These calculated values have been blurred a little, so none is exact

BN (F-43m), Be on B's site next to C on N's site by approximate HSE06 → (-1/-2) defect level above the top of the valence band 3.37 eV
hexagonal La₂O₃, F at the O position (FO) by approximate HSE06 → (+1/-1) defect level above the top of the valence band 4.82 eV
zinc-blende GaP (F-43m), Si on Ga's site next to a vacancy of Ga by approximate HSE06 (remark: Si_Ga–v_Ga can rearrange into a lower defect) → (+1/0) defect level above the top of the valence band 0 eV
β-Ga2O3 (C2/m), Cl on O's site next to Si on Ga's site by approximate HSE06 (remark: at or just beyond a band edge in HSE06) → (+2/0) defect level above the top of the valence band 4.82 eV
2H-AlN, Li at the Al position next to Si at the Al position (LiAl–SiAl) by approximate HSE06 → (0/-1) defect level above the top of the valence band 1.15 eV
monoclinic HfO2 (P21/c), Ta on Hf's site next to interstitial H by approximate HSE06 → (+2/0) defect level above the top of the valence band 3.65 eV
β-Si3N4 (P63/m), P on Si's site next to P on Si's site by approximate HSE06 (remark: some electrons of P_Si–P_Si(-4) may be the host's own; P_Si–P_Si(-4) may not be converged) → (-2/-4) defect level above the top of the valence band 5.58 eV
wurtzite BeO (No. 186), oxygen divacancy (VO–VO) by approximate HSE06 → (0/-1) defect level above the top of the valence band 7.71 eV
sinoite (Si₂N₂O), B at the Si position next to B at the Si position (BSi–BSi) by approximate HSE06 (remark: the host may rearrange around B_Si–B_Si(+1); the host may rearrange around B_Si–B_Si(0)) → (+1/0) defect level above the top of the valence band 0.86 eV
4H-SiC (No. 186), H interstitial next to an O interstitial (Hᵢ–Oᵢ) by approximate HSE06 (remark: at or just beyond a band edge in HSE06) → (-1/-3) defect level above the top of the valence band 3.05 eV
cubic diamond (C), substitutional Be (BeC) by approximate HSE06 → (0/-1) defect level above the top of the valence band 1.33 eV
wurtzite GaN, B at the Ga position next to Mg at the Ga position (BGa–MgGa) by approximate HSE06 → (0/-1) defect level above the top of the valence band 0.31 eV